Estimated by a model fitted to DFT

estimated r²SCAN+rVV10 predicts that tetragonal Zr₂Ni (101) grown on rhombohedral AgScO₂ (01-12) (remark: this method failed a lab check: work of separation) has a work of separation of 2.48 J/m².
estimated r²SCAN+rVV10 predicts that fcc Au (110) grown on tetragonal Ba₃SiO₅ (001) (remark: this method failed a lab check: work of separation) has a work of separation of 0.92 J/m².
estimated r²SCAN+rVV10 predicts that α2-Ti₃Al (10-10) grown on rutile IrO₂ (101) has a work of separation of 6.26 J/m².
estimated r²SCAN+rVV10 predicts that P4/mmm NbIr(101) on Pnma LaBO3(011) (remark: this method failed a lab check: work of separation) has a work of separation of 1.82 J/m².